Estimates, from a fitted model

# ML-estimated band gap [electron volts]
Ho6HgCd2Cu3O15 | 2.31
Ag2GeSe0.7S2.3 | 1.79
Hg7.5As3.6P0.4Cl6 | 1.86
La3DySe6 | 1.39
CsPbC0.2Te0.8O3F | 3.56
HfS1.54Se0.46 | 1.71
Eu0.94Sn0.06Tl2SiSe4 | 1.70
Sn0.2Ge0.8Se | 1.01